Within ML-r²SCAN+rVV10, amorphous Ga43Ba42Si9Zr6 oxynitride with 52% N (remark: a learned potential made the glass) is found to have a Young's modulus of 66 GPa.
PbZr0.75Hf0.25O3/BaTiO3 on LaInO3(001) was studied in an ML model of a dielectric-dependent hybrid with spin–orbit coupling (remark: this method failed a lab check), where its valence-band edge of PbZr0.75Hf0.25O3 above that of BaTiO3 equals 0.4 eV.
Within ML-r²SCAN+rVV10 with HSE06 band edges, the tetragonal CdZnTe2(100) [zincblende (110)]/monoclinic LaVO4(001) interface is found to have a valence-band edge of CdZnTe2 above that of LaVO4 of 3.5 eV.
Within ML-r2SCAN, Ba2LaGaO5 in P2_1/c (remark: without LO-TO splitting) is found to have an ω_max(Γ) of 690 cm⁻¹.
the single-layer MoS2/a-Al0.7Si0.3O1.2N0.3 interface was studied in ML-r²SCAN with hybrid band edges (remark: a learned potential made the glass; this method failed a lab check), where its conduction-band edge of Al0.7Si0.3O1.2N0.3 above that of MoS2 equals 2.2 eV.
In2GeS in P-4m2 was studied in ML-r²SCAN and r²SCAN+rVV10, where its optical dielectric constant equals 13.
KAgWBr2Cl4 in I4/m was studied in ML-r²SCAN+U+rVV10, where its mh* equals 2.4 m0.
Within ML-HSE06, BeAl2PbSeO7 in P31m is found to have a predicted VBM–CBM gap of 4.6 eV.